Values estimated by a neural network for possibly hypothetical materials.

Compound	Symmetry	System	Functional	Remark	Result
amorphous Ba41Si37Mg22 oxide	-	-	ML-r2SCAN meta-GGA	a learned potential made the glass	static dielectric constant 10.9
indium lanthanum oxide (In31La29O)	Cm	(001) face	ML-RPBE	-	adsorption energy of H2O by RPBE -0.56 eV
Y6Bi2AsTe3	C2/m	Te and As on each other's sites, charge: 0	ML-r2SCAN+rVV10	-	energy to exchange two nearby atoms 0.23 eV
intermetallic Ca3YGa8	P3m1	-	ML-r2SCAN meta-GGA	-	formation energy -0.53 eV/atom
NaY4H3Br8	P21/m	-	ML-r2SCAN meta-GGA	-	formation energy -1.65 eV/atom
glassy Ta20.4Ti9.6O70.1	-	-	ML-r2SCAN with HSE06's shift	a learned potential made the glass; this method failed a lab check	estimated Tauc gap 4.34 eV
S in Cu at 500 K	-	-	ML-r2SCAN meta-GGA	-	free energy of segregation to grain boundaries -1.00 eV
barium actinium chromium sulfide (Ba2AcCrS5)	Cmc21	point defect Zr_Ac	ML-HSE06 hybrid DFT	further charges may be stable	transition level above valence band (+1/0) 1.61 eV